# Neural-network predictions for known or invented materials (not calculations)

We ran ML-r2SCAN on ScPd deposited on AlAs(110) and found that its interface energy is 0.23 J/m². We ran ML-r2SCAN on TiN deposited on InAlP₂(110) and found that its interface energy is 1.76 J/m². When TaCr₂ deposited on GaP(100) is calculated with ML-r2SCAN, the interface energy is 0.79 J/m². When MgY deposited on 6H-SiC(0001̄) is calculated with ML-r2SCAN, the interface energy is 0.96 J/m². We ran ML-r2SCAN on SrGe deposited on GaP(100) and found that its interface energy is -0.10 J/m². When Sc₂Pt deposited on ZnS(001) is calculated with ML-r2SCAN, the interface energy is -0.92 J/m². We ran ML-r2SCAN on Cu₃Se₂ deposited on GaN(0001̄) and found that its interface energy is 1.33 J/m². When Zr₂Si deposited on ZnTe(001) is calculated with ML-r2SCAN, the interface energy is 0.45 J/m². When Pd3B on diamond(110) is calculated with ML-r2SCAN, the interface energy is 4.36 J/m². We ran ML-r2SCAN on PtGe₂ deposited on β-Ga₂O₃(010) and found that its interface energy is 1.42 J/m². We ran ML-r2SCAN on CuTe deposited on Ge(100) and found that its interface energy is 0.42 J/m². When Nb₃Ge deposited on CdSe(0001̄) is calculated with ML-r2SCAN, the interface energy is 0.21 J/m². When PtSi deposited on F-terminated diamond(110) is calculated with ML-r2SCAN, the interface energy is -3.42 J/m². When VAu₂ deposited on AlGaSb₂(001) is calculated with ML-r2SCAN, the interface energy is 0.45 J/m². We ran ML-r2SCAN on CoSn₂ deposited on O-terminated diamond(100) and found that its interface energy is -1.82 J/m². We ran ML-r2SCAN on Nb₃Ir deposited on AlSb(001) and found that its interface energy is 0.93 J/m². When Sc₃In deposited on BAs(110) is calculated with ML-r2SCAN, the interface energy is -1.21 J/m². We ran ML-r2SCAN on HfRh deposited on CdZnTe₂(001) and found that its interface energy is 0.48 J/m². We ran ML-r2SCAN on BaSi deposited on c-BN(110) and found that its interface energy is 3.03 J/m². When HfGe₂ deposited on GaN(0001̄) is calculated with ML-r2SCAN, the interface energy is 0.49 J/m². When Ta₂AlC deposited on GaN(101̄0) is calculated with ML-r2SCAN, the interface energy is 0.39 J/m². We ran ML-r2SCAN on NbCr₂ deposited on GaSb(110) and found that its interface energy is 0.79 J/m². When NbB₂ deposited on AlN(0001̄) is calculated with ML-r2SCAN, the interface energy is 1.79 J/m². When NbC deposited on BeTe(110) is calculated with ML-r2SCAN, the interface energy is 1.03 J/m².